ML-r²SCAN predicts that a dilute Au solute in Pt (space group Fm-3m) has a heat of solution from its element of 0.22 eV.